| compound | symmetry | functional | result |
|---|---|---|---|
| Ga26VN27 | Fmmm | ML-r²SCAN + spin-orbit coupling | valence-band spin-splitting strength αv 0.000 eV Å |
| HfTi2N4 | Cmcm | ML-r2SCAN meta-GGA | imaginary part of the dielectric constant due to interband transitions at 1.25 eV 5.5 |
| Zr2Sc2In7Fe9 | Pmmn | ML-r2SCAN meta-GGA | average speed of sound 2.8 km s⁻¹ |
| Cs4Na11Tl2Bi7 | P63cm | ML-r²SCAN+rVV10 | ab-plane hole mass 1.7 m_e |